Task: estimate the ML-r2SCAN+rVV10 result for Zn3Sb2Te2S4 (R-3m).
Answer: hole mass 0.51 m_e

Q: What does ML-r2SCAN+U give for RbK₂CrO₄ (Fmm2)?
A: The hole mass is 13.2 m_e.

Q: What does ML-r2SCAN+rVV10 give for KLiMnSe₂ (I4̄m2)?
A: The hole mass is 1.54 m_e.

Q: What does ML-r2SCAN+rVV10 give for tristrontium aluminate (R3̄c)?
A: The hole mass is 2.97 m_e.

Q: What does ML-r²SCAN give for Sr2Mn2OSe2F2 (I4/mmm)?
A: The hole mass is 2.02 m_e.

Q: What does ML-HSE06 with spin-orbit coupling where it matters, averaged at 300 K give for LaAgTeAu (P2₁/c)?
A: The mean hole mass in HSE06 is 0.50 mₑ.

Task: estimate the ML-r²SCAN result for Fr₂SnTe₃O₁₂ (R3̄m).
Answer: hole mass 3.4 m_e

Task: estimate the ML-r2SCAN+rVV10 result for Gd7ZnI12 (P1).
Answer: hole mass 3.7 m_e

Q: What does ML-r2SCAN+rVV10 give for C15H9IClLa2O3Re (P-1)?
A: The hole mass is 13.0 m_e.

Q: What does ML-r2SCAN+rVV10 give for BaAs (P6̄2m)?
A: The hole mass is 0.88 m_e.

Task: estimate the ML-r2SCAN+rVV10, without spin-orbit coupling, averaged at 300 K, over all directions result for Na3Ti2SiB3O12 (P32).
Answer: mean hole mass 9.8 mₑ

Task: estimate the ML-r²SCAN result for Rb₂K₃IO₆ (C2/m).
Answer: hole mass 11.4 m_e

Q: What does ML-r²SCAN give for Mg₆Cd₅Cu₄O₁₅ (P2₁/c)?
A: The hole mass is 2.78 m_e.

Q: What does ML-r2SCAN+U give for Ca₃CoMnO₆ (C2/c)?
A: The hole mass is 5.8 m_e.

Q: What does ML-r2SCAN+rVV10 give for Sr₄AsSe₂Cl (I4/mmm)?
A: The hole mass is 0.61 m_e.

Q: What does ML-r²SCAN give for Na₆Ni₂HgPb₃S₈O₄ (P1̄)?
A: The hole mass is 2.76 m_e.

Task: estimate the ML-r2SCAN+rVV10 result for Sb₂SiS₅ (P2₁).
Answer: hole mass 1.47 m_e

Task: estimate the ML-r2SCAN+rVV10 result for Gd₂NBr₃ (P1̄).
Answer: hole mass 3.4 m_e

Q: What does ML-r2SCAN+rVV10 give for C₆H₈BrAs (C2)?
A: The hole mass is 4.3 m_e.

Q: What does ML-r2SCAN+rVV10 give for CdI2 (Pbca)?
A: The hole mass is 1.51 m_e.

Q: What does ML-HSE06 with spin-orbit coupling where it matters, averaged at 300 K, over all directions give for ZnSnAsP (Cc)?
A: The mean hole mass in HSE06 is 0.35 mₑ.

Task: estimate the ML-r2SCAN+rVV10, without spin-orbit coupling, averaged at 300 K, over all directions result for Ag₂CaSn₂Cl₈ (P4̄).
Answer: mean hole mass 2.56 mₑ

Q: What does ML-r²SCAN give for Zn₂GaSb₃O₁₁ (P1̄)?
A: The hole mass is 4.7 m_e.

Task: estimate the ML-r²SCAN result for Li₃Zr₅Al₃Sn₂Pd₄Pt (Pm).
Answer: hole mass 1.16 m_e